Machine-learning estimates for known or invented materials:

[ML-r2SCAN with HSE06's shift] amorphous Hf44Ti32Ta24 oxide (remark: a learned potential made the glass; this method failed a lab check): predicted Tauc gap = 4.33 eV